K₂LiVO₄ (No. 61); ML-r2SCAN shifted to the HSE06 gap; direct absorption at 589 nm: 0.0 per μm
Y₂CuSi₃ (No. 115); ML-r²SCAN; sunlight absorbed by an opaque piece: 46.1 %
SrHo₂BeO₅ (No. 62); ML-r²SCAN; hole polaron mass: 5.3 m_e
Nb₂W₃Ga (No. 74); ML-r²SCAN; reflectance (450 nm): 54.5 %